Machine-learning estimates, not calculations

## alpha-Al2O3 (R-3c), Zn on Al's site next to interstitial Ni
ML-estimated DFT-HSE06 results
remark: shallow levels aren't counted
E_CBM - E(+/0): 4.79 eV

## HfO2 (Pca21), fluorine–nickel complex (F_i–Ni_Hf)
estimated DFT-HSE06 results
remark: shallow levels aren't counted
E_CBM - E(-/3-): 4.09 eV